Properties predicted by machine learning for possibly hypothetical materials (not first-principles results).

ML-r2SCAN+rVV10 gives Al4SrZn2 (Cmmm) an estimated band gap of 0.00 eV.
ML-r2SCAN gives the Se–Sn antisite pair in Na4Se4Sn (P-421c) (charge: 0) a defect formation energy E_form of a closely spaced antisite pair of 3.60 eV.
ML-r2SCAN+U and HSE06 gives O5V4 (I4/m) a static relative permittivity of 14.4.
ML-r2SCAN+rVV10 gives amorphous Hf79Se21 oxynitride with 11% N (remark: a learned potential made the glass) an energy of formation ΔEf of -3.10 eV/atom.
ML-r2SCAN+rVV10 gives C8H10N4BaO6S2 (P-1) (remark: without LO-TO splitting) a highest-frequency Γ mode without LO–TO splitting of 3637 cm^-1.
ML-r2SCAN+D4 gives La6Mg23S (Fm-3m) a shear modulus μ of 23.8 GPa.
ML-PBEsol predicts that Ag5Pd3 (P4/mmm) has an electrical resistivity at 300 K of 2.53 uOhm cm.
ML-r2SCAN predicts that Ge2HfO6 (Ima2) (temperature: 300) has a directionally averaged lattice thermal conductivity κl at room temperature for a monoisotopic composition (Peierls–Boltzmann equation, r2SCAN) of 3.17 W/(m K).
ML-HSE06+SOC gives Zn0.625Cd0.375S/Zn0.875Mg0.125S0.5Se0.5 on Ge(110) (remark: this method failed a lab check) a valence band offset Ev(Zn0.625Cd0.375S) − Ev(Zn0.875Mg0.125S0.5Se0.5) of -0.26 eV.
ML-HSE06 gives C15H13AgN8O3 (P-1) (remark: without LO-TO splitting) a highest-frequency Γ mode without LO–TO splitting of 3265 cm^-1.
ML-r2SCAN gives Ba2F10Ni3 (P-3) (absolute temperature 300 K) an isotopically pure κph of 1.87 W/(m K).
ML-RPBE predicts that the (110) surface of Al3Nb2 (Immm) has a sulfur adsorption energy calculated with the RPBE functional of -2.08 eV.
ML-r2SCAN gives La3O6Sc (Cmc21) a directionally averaged lattice thermal conductivity κl at room temperature for a monoisotopic composition (Peierls–Boltzmann equation, r2SCAN) of 2.92 W/(m K).
ML-r2SCAN+rVV10 with HSE06 band edges predicts that I4/mcm W5Si3(100) on Pm-3m RbHgF3(100), fit 2 (remark: this method failed a lab check) has a barrier height ΦBn of 0.01 eV.
ML-r2SCAN gives CuY4Sc2 (P1) an estimated band gap of 0.00 eV.
ML-r2SCAN+rVV10 gives GeKLaSe4 (P21) (remark: without LO-TO splitting) a highest-frequency Γ mode without LO–TO splitting of 304 cm^-1.
ML-r2SCAN gives Cu2MnTe2 (F-43m) a me* of 1.33 m₀.
ML-r2SCAN predicts that Ba2S6Sn3V (C2/c) has a static relative permittivity of 29.3.
ML-r2SCAN+rVV10 with HSE06 band edges predicts that BaO-terminated BaZrO3(001) with a Fe(110) overlayer has a barrier height ΦBn of 1.06 eV.
ML-HSE06 predicts that Ga10La9S42Y9 (P63) has an estimated band gap of 2.91 eV.
ML-r2SCAN gives HfV2O5 (P6/m) (at 300 K) an isotopically pure κph of 7.3 W/(m K).
ML-HSE06 gives an arsenic monovacancy in magnesium germanium arsenide (P1) (remark: further charges may be stable) a (0/-1) acceptor level above the valence band of 0.61 eV.
ML-r2SCAN+rVV10 predicts that Ag3S4Ta (Pnma) has a hole effective mass of 1.30 m₀.
ML-PBEsol predicts that NbPd4Al5 (P4/mmm) has an E_f of -0.78 eV/atom.